Surrogate-model predictions

I41/amd BaCu2O2(100) on Cm AlGa3N4(010) [wurtzite (11-20)] was studied in surrogate r²SCAN+rVV10, where its work of separation equals 1.8 J/m².
Pm-3m LaMg(110) on Fd-3m La2Zr2O7(110) was studied in surrogate r²SCAN+rVV10 (remark: this method failed a lab check: work of separation), where its work of separation equals 1.2 J/m².
Fm-3m Cu(100) grown on Fm-3m RbBr(100) was studied in surrogate r²SCAN+rVV10 (remark: this method failed a lab check: work of separation), where its work of separation equals 0.4 J/m².
P63/mmc Ta2AlC(0001) grown on Fm-3m ScN(100) was studied in surrogate r²SCAN+rVV10 (remark: this method failed a lab check: work of separation), where its work of separation equals 2.3 J/m².
Pm-3m YB6(111) grown on I4/m Ti5Te4(100) was studied in surrogate r²SCAN+rVV10, where its work of separation equals 0.6 J/m².
Within surrogate r²SCAN+rVV10, Fm-3m Co2MnSi(110) grown on P4/mbm V3B2(100) is found to have a work of separation of 4.7 J/m².
Within surrogate r²SCAN+rVV10, P-3m1 Ba5Ta4O15(0001) on P3121 BaZnO2(0001) is found to have a work of separation of 1.2 J/m².
Pnma Ni2Si(001) grown on R-3 MgTiO3(10-14) was studied in surrogate r²SCAN+rVV10 (remark: this method failed a lab check: work of separation), where its work of separation equals 1.4 J/m².
Within surrogate r²SCAN+rVV10, P63/mmc Zr(0001) on Pnma NdScO3(100) (remark: this method failed a lab check: work of separation) is found to have a work of separation of 2.3 J/m².
R-3c LaAlO3(10-14) grown on Pm-3m KMgF3(110) was studied in surrogate r²SCAN+rVV10, where its work of separation equals 2.5 J/m².
Cmcm ZrSi2(021) grown on P-3m1 Ti2O(10-10) was studied in surrogate r²SCAN+rVV10, where its work of separation equals 3.9 J/m².
Within surrogate r²SCAN+rVV10, R-3m Y2C(0001) on Pnma SrIn2O4(101) (remark: this method failed a lab check: work of separation) is found to have a work of separation of 2.9 J/m².
Within surrogate r²SCAN+rVV10, I4/mmm WSi2(001) grown on Fm-3m Ni(111) is found to have a work of separation of 4.4 J/m².
Within surrogate r²SCAN+rVV10, P63/mmc Sm(0001) grown on P-3m1 TiSe2(0001) is found to have a work of separation of 2.5 J/m².
F-43m CuI(110) grown on R-3m BaTiF6(11-20) was studied in surrogate r²SCAN+rVV10, where its work of separation equals 0.2 J/m².
Within surrogate r²SCAN+rVV10, Al(111) on KCl(110) (rock salt structure) (remark: this method failed a lab check: a work of adhesion's change between two substrates) is found to have a work of separation of 0.4 J/m².
P6/mmm ThNi2(10-11) grown on R-3 CaPtF6(01-12) was studied in surrogate r²SCAN+rVV10 (remark: this method failed a lab check: work of separation), where its work of separation equals 4.4 J/m².
Fm-3m RbF(100) grown on P4/nmm BaHCl(001) was studied in surrogate r²SCAN+rVV10, where its work of separation equals 0.2 J/m².
Fm-3m ZrB12(100) grown on I-42d CaGeN2(001) was studied in surrogate r²SCAN+rVV10 (remark: this method failed a lab check: work of separation), where its work of separation equals 3.3 J/m².
Al3Sc(111)/Si-terminated CoSi(111) was studied in surrogate r²SCAN+rVV10 (remark: this method has passed no lab check, and failed one on pairs that react), where its work of separation equals 3.3 J/m².
Within surrogate r²SCAN+rVV10, I4/mmm ZrH2(101) grown on Fm-3m Fe3Al(110) is found to have a work of separation of 2.9 J/m².
Within surrogate r²SCAN+rVV10, P63/mmc Li3P(10-10) grown on P-3m1 SnSe2(0001) is found to have a work of separation of 0.4 J/m².
Within surrogate r²SCAN+rVV10, F-43m CuCl(100) on P63mc GaN(10-10) is found to have a work of separation of 0.9 J/m².
Pmmn TaNi3(010) grown on F-43m CdTe(110) was studied in surrogate r²SCAN+rVV10 (remark: this method failed a lab check: work of separation), where its work of separation equals 2.1 J/m².
Pnma Ni3B(010) grown on Pnma Sr2Sn(001) was studied in surrogate r²SCAN+rVV10 (remark: this method failed a lab check: work of separation), where its work of separation equals 2.3 J/m².
Within surrogate r²SCAN+rVV10, Fm-3m Co2FeSi(100) grown on P-6m2 WC(11-20) is found to have a work of separation of 5 J/m².
Ccce AuSn4(010) grown on Fm-3m Au(100) was studied in surrogate r²SCAN+rVV10, where its work of separation equals 1.6 J/m².
Fd-3m YRh2(100) grown on Fd-3m LaPt2(100) was studied in surrogate r²SCAN+rVV10, where its work of separation equals 4.3 J/m².
AgMg(110)/LaOBr(001) was studied in surrogate r²SCAN+rVV10 (remark: this method failed a lab check: a work of adhesion's change between two substrates), where its work of separation equals 0.2 J/m².
C2/m TaAs2(10-1) grown on P63/mmc La(0001) was studied in surrogate r²SCAN+rVV10, where its work of separation equals 2.7 J/m².
Within surrogate r²SCAN+rVV10, Pm-3n Nb3Sn(110) grown on P-4m2 AlInAs2(100) [zincblende (110)] (remark: this method failed a lab check: work of separation) is found to have a work of separation of 2.6 J/m².
F-43m GaN(100) grown on R-3c LaAlO3(11-20) was studied in surrogate r²SCAN+rVV10, where its work of separation equals 2.9 J/m².